Crystal, Symmetry, System, Functional, Remark, Transition level ε(0/1-) measured from the VBM [eV]
Al₂GeS, "I4̄2d, tetragonal", Ti atom occupying an Al lattice site, ML-r²SCAN with HSE06 band edges, further charges may be stable, 1.7
ordered Ga₀.₇₅Al₀.₂₅N, "Cm, monoclinic", Mg atom occupying a Ga lattice site, ML-r²SCAN with HSE06 band edges, further charges may be stable, 0.5
Bi2Te2Se, R-3m, Sn on Bi's site, ML-hybrid DFT (HSE06), further charges may be stable, 0.2
ordered GaSb₀.₅P₀.₅, "I4̄2d, tetragonal", Ga monovacancy, ML-r²SCAN+rVV10 with HSE06 band edges, further charges may be stable, 0.2